crystal	symmetry	theory	C13 [GPa]
Zn₆Ga₁₀Pd₉F₅	Immm	ML-r2SCAN	84